Estimated by a model fitted to DFT

{"formula": "SiC", "sg": "P63mc", "case": "S migration by the vacancy mechanism, 4H, on C's site, paired with a vacancy of C, charge +2", "xc": "surrogate r²SCAN", "migration barrier [eV]": 4.71}
{"formula": "monoclinic hafnium oxide", "case": "Ni–vacancy defect pair (Ni_Hf–V_Hf)", "xc": "estimated HSE06", "E_bind (energy cost of separating the pair) for Ni_Hf²⁻ + V_Hf³⁻ -> (Ni_Hf–V_Hf)⁵⁻ [eV]": -0.19}
{"formula": "θ-alumina", "case": "Fe_i migration, net charge 0", "xc": "ML-estimated r²SCAN", "migration barrier [eV]": 0.18}
{"formula": "diamond cubic Si", "sg": "Fd-3m", "case": "interstitial F next to interstitial Mn", "xc": "surrogate HSE06", "E_bind (energy cost of separating the pair) for F_i¹⁺ + Mn_i¹⁺ -> (F_i–Mn_i)²⁺ [eV]": 0.39}